Machine-learning estimates, not calculations

α-cristobalite-structured SiO2(001)/Ce(111) interface
functional: ML-predicted r2SCAN+rVV10
remark: this method failed a lab check: a work of adhesion's change between two substrates
W_sep: 2.83 J/m^2

film of LaRu2(100) (Fd-3m) on NiB(110) (Cmcm)
functional: ML-predicted r2SCAN+rVV10
W_sep: 3.96 J/m^2

film of PtSe2(0001) (P-3m1) on B(10-11) (R-3m)
functional: ML-predicted r2SCAN+rVV10
remark: this method failed a lab check: work of separation
W_sep: 1.66 J/m^2

I-42d CuBS2(103) on R-3m KPrS2(0001)
functional: ML-predicted r2SCAN+rVV10
W_sep: 0.46 J/m^2

W(110) on Nb2C(01−12) (anti-CdI2 structure)
functional: ML-predicted r2SCAN+rVV10
remark: this method has passed no lab check, and failed one on pairs that react
W_sep: 4.2 J/m^2

film of WC(10-11) (P-6m2) on Fe2B(101) (I4/mcm)
functional: ML-predicted r2SCAN+rVV10
W_sep: 4.15 J/m^2

film of CuAu3(111) (Pm-3m) on NdGa2(0001) (P6/mmm)
functional: ML-predicted r2SCAN+rVV10
W_sep: 2.7 J/m^2

film of Pd5B2(100) (C2/c) on BeTe(110) (F-43m)
functional: ML-predicted r2SCAN+rVV10
remark: this method failed a lab check: work of separation
W_sep: 1.28 J/m^2

film of Cu(100) (Fm-3m) on BaAgSb(10-12) (P6_3/mmc)
functional: ML-predicted r2SCAN+rVV10
remark: this method failed a lab check: work of separation
W_sep: 1.71 J/m^2

PtSi(011)/In(101) interface
functional: ML-predicted r2SCAN+rVV10
remark: this method has passed no lab check, and failed one on pairs that react
W_sep: 1.61 J/m^2

film of PrHg(110) (Pm-3m) on Cr5B3(101) (I4/mcm)
functional: ML-predicted r2SCAN+rVV10
W_sep: 3.2 J/m^2

P-62m TaN(10-10) on P-31c Ti3O(0001)
functional: ML-predicted r2SCAN+rVV10
W_sep: 6.41 J/m^2

film of Ta3AlC2(0001) (P6_3/mmc) on RbBr(100) (Fm-3m)
functional: ML-predicted r2SCAN+rVV10
remark: this method failed a lab check: work of separation
W_sep: 0.56 J/m^2

film of Ta(110) (Im-3m) on CuInSe2(101) (I-42d)
functional: ML-predicted r2SCAN+rVV10
remark: this method failed a lab check: work of separation
W_sep: 2.67 J/m^2

film of Re(0001) (P6_3/mmc) on Ti2O(10-10) (P-3m1)
functional: ML-predicted r2SCAN+rVV10
W_sep: 5.35 J/m^2

film of Cr2AlC(0001) (P6_3/mmc) on ZrSe2(0001) (P-3m1)
functional: ML-predicted r2SCAN+rVV10
remark: this method failed a lab check: work of separation
W_sep: 1.93 J/m^2